Machine-learning estimates, not calculations

estimated HSE06 run on baddeleyite-type HfO₂, defect pair of a native oxygen interstitial and an iron-on-hafnium substitution finished: binding energy (> 0 is attractive) for Fermi energy at mid-gap = -0.11 eV
ML-predicted HSE06 run on CuAu-type In₀.₅Ga₀.₅As, defect pair of the cobalt interstitial and a copper-on-indium substitution, modeled as an ordered alloy finished: binding energy (> 0 is attractive) for Cu(In)[2−] + Coᵢ[+] ⇌ (Cu(In)–Coᵢ)[−] = 0.97 eV
surrogate HSE06 run on zinc-blende InP (space group F-43m), Hf on In's site next to Li on In's site finished: binding energy (> 0 is attractive) for Hf(In)[+] + Li(In)[2−] ⇌ (Hf(In)–Li(In))[−] = 0.65 eV
ML-HSE06 run on α-quartz GeO2 (space group P3121), Ca on Ge's site next to La on Ge's site finished: binding energy (> 0 is attractive) for Ca(Ge)[2−] + La(Ge)[−] ⇌ (Ca(Ge)–La(Ge))[3−] = -0.94 eV
surrogate HSE06 run on wurtzite GaN, defect pair of a selenium-on-nitrogen substitution and a fluorine-on-nitrogen substitution finished: binding energy (> 0 is attractive) for F(N)[2+] + Se(N)[+] ⇌ (F(N)–Se(N))[3+] = -0.75 eV
ML-predicted HSE06 run on cuprite (Cu₂O), defect pair of the hydrogen interstitial and a germanium-on-copper substitution finished: binding energy (> 0 is attractive) for Fermi energy at mid-gap = 0.56 eV
ML-estimated HSE06 run on monoclinic Ga₂O₃, defect pair of the nitrogen interstitial and a hafnium-on-gallium substitution finished: binding energy (> 0 is attractive) for Fermi energy at mid-gap = -0.04 eV
ML-predicted HSE06 run on fluorite CaF₂, defect pair of the hydrogen interstitial and the chromium interstitial finished: binding energy (> 0 is attractive) for Crᵢ[+] + Hᵢ[+] ⇌ (Crᵢ–Hᵢ)[2+] = -0.2 eV